# Properties predicted by machine learning for materials that may not exist

We ran ML-r²SCAN on S3Ag4 [I4/mmm, tetragonal] and found that its 44 component of the elastic stiffness tensor in Voigt notation is 9.5 GPa.
When Y3Ni2Ge4 [C2/m, monoclinic] is calculated with ML-r²SCAN, the 44 component of the elastic stiffness tensor in Voigt notation is 58.0 GPa.
When V7Fe6Rh14 [P1, triclinic] is calculated with ML-r²SCAN, the 44 component of the elastic stiffness tensor in Voigt notation is 110.9 GPa.
When La6GeAs2S3 [C2/m, monoclinic] is calculated with ML-r2SCAN+rVV10, the 44 component of the elastic stiffness tensor in Voigt notation is 65.2 GPa.
We ran ML-r²SCAN on SrHg2Sn2 [C2/m] and found that its 44 component of the elastic stiffness tensor in Voigt notation is 22.6 GPa.
We ran ML-r²SCAN on Ta3SnC [Cmcm, orthorhombic] and found that its 44 component of the elastic stiffness tensor in Voigt notation is 74.4 GPa.
When C14H9AcN2O10 [P-1, triclinic] is calculated with ML-r2SCAN+rVV10, the 44 component of the elastic stiffness tensor in Voigt notation is 15.6 GPa.
When Hf4NbIn3 [I4/mmm, tetragonal] is calculated with ML-r²SCAN, the 44 component of the elastic stiffness tensor in Voigt notation is 81.4 GPa.
When Ca4HfN4 [P-1] is calculated with ML-r²SCAN, the 44 component of the elastic stiffness tensor in Voigt notation is 47.7 GPa.
We ran ML-r2SCAN+rVV10 on TlLaSb2Te6 [P21/c] and found that its 44 component of the elastic stiffness tensor in Voigt notation is 15.7 GPa.
When Mn3InSn6BO11 [Pnma] is calculated with ML-r2SCAN+rVV10, the 44 component of the elastic stiffness tensor in Voigt notation is 23.8 GPa.
When Mg2ZrZn [P4/mmm, tetragonal] is calculated with ML-r²SCAN, the 44 component of the elastic stiffness tensor in Voigt notation is 65.2 GPa.